# Machine-learning estimates (not simulated directly)

Formula  Space group  Theory  Energy separation to the next valence band of the same spin [eV]
Fe12 O19 Sb1  P63/mmc, hexagonal  ML-r2SCAN+U  0.018
NiLa2Se4  C2/m  ML-r²SCAN  0.152
Fe2 Mn2 Ni1 O16 P4  P1, triclinic  ML-r2SCAN+U  0.167
O6 Ru1 Te1 Tl1  P312, trigonal  ML-r²SCAN  0.301
potassium cobalt oxide K9Co7O16  C2, monoclinic  ML-r2SCAN+U  0.018
MnNiO3  R-3  ML-r2SCAN+U  0.006
F6 Ga1 Mn6 O11 Se1  P-1, triclinic  ML-r2SCAN+U  0.042
LiTl2CrF6  Fm-3m  ML-r2SCAN+U  0.001
Cu1 Ga1 O6 Te1  Cm, monoclinic  ML-r2SCAN+U  0.108
Mo4 P1 Se8  Cc, monoclinic  ML-r²SCAN  0.052
neptunium aluminum oxide NpAl2O6  C2, monoclinic  ML-r2SCAN+rVV10  0.557
cadmium silver nickel fluoride CdAgNiF6  C2, monoclinic  ML-r2SCAN+U  0.238